Machine-learning estimates, not calculations

When Zr5Al3C(10-10) grown on CoB(210) is calculated with estimated r2SCAN+rVV10, the work per unit area to separate the interface into two free surfaces is 3.7 J/m2.
We ran estimated r2SCAN+rVV10 on Cmcm LaRh(010) on Pmmn RuB2(001) and found that its work per unit area to separate the interface into two free surfaces is 2.9 J/m2.
When F-43m InP(110) on Pnma CaZrO3(001) is calculated with estimated r2SCAN+rVV10, the work per unit area to separate the interface into two free surfaces is 1.19 J/m2.
When Ru(10-10) grown on MoSi2(101) is calculated with estimated r2SCAN+rVV10, the work per unit area to separate the interface into two free surfaces is 5.16 J/m2.
When Mg(10-10) grown on Ti5Al2C3(0001) is calculated with estimated r2SCAN+rVV10, the work per unit area to separate the interface into two free surfaces is 2.83 J/m2.
We ran estimated r2SCAN+rVV10 on AgCuS(100) grown on SrAgP(10-10) and found that its work per unit area to separate the interface into two free surfaces is 0.91 J/m2.
We ran estimated r2SCAN+rVV10 on IrSi(101) grown on BaCO3(001) (remark: this method failed a lab check: work of separation) and found that its work per unit area to separate the interface into two free surfaces is 0.55 J/m2.
We ran estimated r2SCAN+rVV10 on Sc5Si3(10-10) grown on BaNbO3(110) and found that its work per unit area to separate the interface into two free surfaces is 2.27 J/m2.